BaGe2O6Zn in C2/c, temperature: 300 K by ML-r2SCAN meta-GGA -> median τ_ph (heat carriers) 6.8 ps
O6SnSr2Zr in Fm-3m, temperature: 300 K by ML-r2SCAN meta-GGA -> median τ_ph (heat carriers) 1.07 ps
AsCo3I3O12 in P2_1/m, temperature: 300 K by ML-r2SCAN+U -> median τ_ph (heat carriers) 9.8 ps
La2Pd2S5 in Amm2, at 300 K by ML-r2SCAN+rVV10 -> median τ_ph (heat carriers) 10.5 ps
BaLiS3Y in Cmcm, temperature: 300 K by ML-r2SCAN meta-GGA -> median τ_ph (heat carriers) 8.9 ps
AsNP2Sr6 in P2_1/c, temperature: 300 K by ML-r2SCAN meta-GGA -> median τ_ph (heat carriers) 6.5 ps
lanthanum dioxymonocyanamide in P-3m1, temperature: 300 K by ML-r2SCAN meta-GGA -> median τ_ph (heat carriers) 8.2 ps
FrAlF4 in P-62m, at 300 K by ML-r2SCAN meta-GGA -> median τ_ph (heat carriers) 1.58 ps